Task: estimate the ML-r²SCAN+rVV10 with HSE06 band edges result for P6322 CaTa4O11(10-12) on Pm-3m BaSnO3(110).
Answer: barrier height for electrons going from the substrate to the film 2.37 eV

Task: estimate the ML-r²SCAN+rVV10 with HSE06 band edges result for indium monoselenide (0001) [P6̄m2] on a LiC(011) substrate.
Answer: barrier height for electrons going from the substrate to the film -2.88 eV

Task: estimate the ML-r²SCAN+rVV10 with HSE06 band edges result for zinc germanium arsenide (101) on a GST124(0001) substrate.
Answer: barrier height for electrons going from the substrate to the film 0.73 eV

Task: estimate the ML-r²SCAN+rVV10 with HSE06 band edges result for yttrium oxide (110) on a copper vanadium selenide (110) substrate.
Answer: barrier height for electrons going from the substrate to the film 1.94 eV

Q: What does ML-r²SCAN+rVV10 with HSE06 band edges give for barium oxide (100) on a copper gallium sulfide (101) substrate?
A: The barrier height for electrons going from the substrate to the film is 1.11 eV.

Task: estimate the ML-r²SCAN+rVV10 with HSE06 band edges result for Fddd BaAu2P4(111) on P3221 SiO2(10-10).
Answer: barrier height for electrons going from the substrate to the film -2.92 eV

Q: What does ML-r²SCAN+rVV10 with HSE06 band edges give for ScNiSb(110) on a tellurium(101̄0) substrate?
A: The barrier height for electrons going from the substrate to the film is 0.06 eV.

Q: What does ML-r²SCAN+rVV10 with HSE06 band edges give for magnesium oxide (100) on a zinc tin phosphide (101) substrate?
A: The barrier height for electrons going from the substrate to the film is 3.05 eV.

Q: What does ML-r²SCAN+rVV10 with HSE06 band edges give for magnesium boron nitride (101̄0) on an iron disulfide (100) substrate?
A: The barrier height for electrons going from the substrate to the film is 0.99 eV.

Task: estimate the ML-r²SCAN+rVV10 with HSE06 band edges result for titanium trisulfide (101̄) on a barium oxide (100) substrate.
Answer: barrier height for electrons going from the substrate to the film -2.31 eV

Q: What does ML-r²SCAN+rVV10 with HSE06 band edges give for calcium hydride iodide (001) on a silver aluminum telluride (110) substrate?
A: The barrier height for electrons going from the substrate to the film is 0.84 eV.

Task: estimate the ML-r²SCAN+rVV10 with HSE06 band edges result for P-4m2 AlGaAs2(001) [zincblende (100)] on Cmc21 Cs2S3(010).
Answer: barrier height for electrons going from the substrate to the film 0.02 eV